Wherever a method is named below, the value is a machine-learned estimate of what it would give, not a calculation or measurement. Some random noise has been added.

The predicted interstitial binding energy (relative to the existing neutral cluster and a distant neutral interstitial, positive if bound) for the complex formed when one Zn atom in an interstitial position joins a single Te3V defect in silicon, using ML-HSE06, is 2.15 eV.
Evaluating the interfacial segregation energy (energy at the preferred interface site, taking the semiconductor interior as zero) for the ScGe (CrB type)/Si(001) interface with a single Sn atom replacing Si (remark: an idealized interface) with ML-r2SCAN gives -0.5 eV.
When WSe2 (P63/mmc) containing one Mn atom in place of a host W atom and one C atom in place of a host W atom as nearest neighbours is treated with ML-HSE06, the pair dissociation energy (energy needed to split the neutral pair into isolated neutral defects) is 0.90 eV.
The interstitial detachment energy (cost of moving the added interstitial far from the cluster, all species neutral) obtained with ML-HSE06 for interstitial Mo held at a vacancy with two P on neighbouring lattice sites in silicon is 2.7 eV.
